Estimates for ideal, clean interfaces

Within ML-predicted r2SCAN+rVV10, Pm-3m TmIn3(110) on P63/mmc Ru2B3(10-11) is found to have a work of interfacial separation of 2.9 J/m^2. ZrSiSe(001)/Nb4AlC3(0001) was studied in ML-predicted r2SCAN+rVV10, where its work of interfacial separation equals 2.11 J/m^2. Within ML-predicted r2SCAN+rVV10, Cd(0001)/BeO(10-10) (remark: this method failed a lab check: work of separation) is found to have a work of interfacial separation of 0.49 J/m^2. Within ML-predicted r2SCAN+rVV10, TaAs2(20-1)/InGaO3(10-12) (remark: this method failed a lab check: work of separation) is found to have a work of interfacial separation of 1.83 J/m^2. Within ML-predicted r2SCAN+rVV10, ZrPtGe(101)/SrCaGe(001) (remark: this method failed a lab check: work of separation) is found to have a work of interfacial separation of 1.78 J/m^2. Within ML-predicted r2SCAN+rVV10, NbC(100)/rhombohedral BaTiO3(11-20) (remark: this method failed a lab check: work of separation) is found to have a work of interfacial separation of 0.96 J/m^2. Within ML-predicted r2SCAN+rVV10, MoB2(10-14)/TiB2(0001) is found to have a work of interfacial separation of 5.53 J/m^2. P63/mmc Re(0001) on Cmc21 Y3GaO6(110) was studied in ML-predicted r2SCAN+rVV10 (remark: this method failed a lab check: work of separation), where its work of interfacial separation equals 1.17 J/m^2. Hf(10-11)/CsH(100) was studied in ML-predicted r2SCAN+rVV10 (remark: this method failed a lab check: work of separation), where its work of interfacial separation equals 1 J/m^2. CuAl2(110)/AlAs(110) was studied in ML-predicted r2SCAN+rVV10 (remark: this method failed a lab check: work of separation), where its work of interfacial separation equals 1.15 J/m^2. Ti2O(01-11)/Pt3Si(11-1) was studied in ML-predicted r2SCAN+rVV10, where its work of interfacial separation equals 4.03 J/m^2. Pd2Ge(11-21)/SrAg5(0001) was studied in ML-predicted r2SCAN+rVV10, where its work of interfacial separation equals 2.23 J/m^2.